ML estimates for possibly hypothetical materials (not calculations)

Task: estimate the ML-DFT (r2SCAN) result for Y₃Mg₃RhMo₂ (P6̄2m).
Answer: plasma frequency 2.63 eV

Task: estimate the ML-r²SCAN+rVV10 result for R-3c AlF3(10-14) on P4/nmm TmOI(001), fit 2 (remark: this method failed a lab check).
Answer: work of separation 0.14 J/m²

Task: estimate the ML model of a learned potential result for a-Ge₅₂S₄₈ (at.%).
Answer: density 3.62 g/cm³

Q: What does ML-hybrid DFT (HSE06) give for the (010) surface of BaMg3TiN4 (Cm) (from the bulk band edges)?
A: The ionization energy is 4.45 eV.

Task: estimate the ML-DFT (r2SCAN) result for a neutral Vac(O) center in Sr₄Al₂O₇ (P2₁/c) (oxygen-rich environment).
Answer: defect formation energy 6.36 eV

Task: estimate the ML-r²SCAN+rVV10 result for a tetragonal BaNb₄O₆(001)/trigonal AgScSe₂(101̄0) junction (remark: this method failed a lab check).
Answer: work of separation 0.87 J/m²

Q: What does ML-DFT (r2SCAN) give for a-(Ga₂O₃)₀.₄₃₉(ZnO)₀.₃₆(WO₃)₀.₂₀₁ (remark: a learned potential made the glass)?
A: The static dielectric constant is 11.7.

Q: What does ML-r²SCAN+rVV10 give for C₁₀H₁₈MnN₂O₈ (P2₁/c)?
A: The mean electron mass is 8.8 m_e.

Task: estimate the ML-r²SCAN+rVV10 result for a-C₆₇N₂₀Si₁₃ (density 3.055 g/cm³) (remark: a learned potential made the glass).
Answer: Young's modulus 435 GPa

Q: What does an ML model of the study of adsorption in HSE06+D4 (starting from r²SCAN's structures) give for the (110) surface of W4Co5 (I4/mmm)?
A: The adsorption energy of N by HSE06+D4 is -1.98 eV.

Task: estimate the ML-r²SCAN with HSE06 band edges result for Er₅Si₃ on a GaN(101̄0) substrate (remark: this method failed a lab check; 4f levels left out).
Answer: electron barrier 0.76 eV

Q: What does ML-r²SCAN+rVV10 and HSE06 give for ZnH₂C₆O₄S (C2/c)?
A: The static permittivity is 4.13.

Task: estimate the ML-r²SCAN0 result for C₁₃H₁₆N₂O₃ (P1).
Answer: static permittivity 3.65

Q: What does ML-DFT (r2SCAN) give for a neutral Vac(O) center in SrWO₂N (R3̄m) (oxygen-rich environment)?
A: The defect formation energy is 5.55 eV.

Task: estimate the ML-r²SCAN+rVV10 with HSE06 band edges result for orthorhombic Sr₃P₄(110) on a tetragonal BaTe₃(001) substrate.
Answer: valence offset (film less substrate) 0.49 eV

Task: estimate the ML model of a dielectric-dependent hybrid+SOC result for the PbTiO₃/BaTiO₃ interface on a (001) KNbO₃ substrate (remark: this method failed a lab check).
Answer: hole barrier from the first layer into the second 0.86 eV

Task: estimate the ML-DFT (r2SCAN) result for the ReAl/amorphous SiO₂ interface (remark: a learned potential made the glass).
Answer: unrelaxed work of separation 0.88 J/m²

Task: estimate the ML-DFT (r2SCAN) result for ScAlGa₁₈N₂₀ (Pmn2₁).
Answer: mean electron mass 0.215 m_e

Q: What does ML-DFT (r2SCAN) give for V₁₀Si₂SnS₂₀N (R3m)?
A: The shear modulus is 41.6 GPa.

Task: estimate the ML-r²SCAN+D3 result for a-Ge₂₂Si₁₃As₃₄Te₂₃Se₈ (at.%) (remark: a learned potential made the glass).
Answer: predicted gap without tail states 1.21 eV

Q: What does ML-DFT (r2SCAN) give for a neutral O vacancy in Zn2HfO4 (R-3) (O-rich)?
A: The defect formation energy is 4.96 eV.

Task: estimate the ML-r²SCAN+rVV10 result for RbInO (Cmce).
Answer: predicted band gap 0.00 eV

Task: estimate the ML-r²SCAN+rVV10 result for single-layer GaTe supported on Cr(110).
Answer: unrelaxed work of separation 1.34 J/m²

Task: estimate the ML-DFT-PBEsol result for Ac₃Bi₂Se (I4/mmm).
Answer: shear modulus 28.0 GPa